# Output of a DFT surrogate for possibly hypothetical materials (not first-principles results)

1. As₄CdGa₄S in R3m, Br dopant on a S site: ML-r2SCAN with HSE06 band edges (remark: further charges may be stable) transition level above valence band (0/-1) 1.4 eV